Compound & Symmetry & Case & Method & Remark & (+1/0) donor level above the valence band [eV] \\
\hline
BaZn$_{2}$O$_{3}$ & Immm & F$_{O}$ defect & ML-r2SCAN with HSE06 band edges & further charges may be stable & 3.13 \\
InSb & P6$_{3}$mc & Sb$_{i}$ defect & ML-HSE06 & further charges may be stable & 0.29 \\
C13H18N2O2S & P-1 & Br on S's site & ML-r2SCAN with HSE06 band edges & further charges may be stable & 1.75 \\
BaMgSiO4 & P213 & Ba vacancy & ML-HSE06 & further charges may be stable & 0.51 \\
Cu$_{2}$CdSnSe$_{2}$S$_{2}$ & C2 & In$_{Cd}$ defect & ML-HSE06 & further charges may be stable & 0.83 \\
Ca$_{6}$BSb$_{2}$As$_{2}$N & Pnna & Fe$_{Ca}$ defect & ML-r2SCAN+rVV10 with HSE06 band edges & further charges may be stable & 0.31 \\
La$_{8}$PtTa$_{6}$MoO$_{32}$ & P1 & O$_{i}$ defect & ML-HSE06 & further charges may be stable & 0.75 \\
Ca$_{2}$GeO$_{4}$ & Pbam & Ca$_{i}$ defect & ML-HSE06 & further charges may be stable & 4.36 \\